Estimates, from a fitted model

ML-estimated elastic constant C11 of YBi3 is 82 GPa at RT.